Surrogate-model predictions for possibly hypothetical materials

ML-r²SCAN+rVV10 gives cubic MgAu(110) on top of orthorhombic TiGe2(111), fit 2 (remark: this method failed a lab check) a work of separation of 1.6 J/m^2.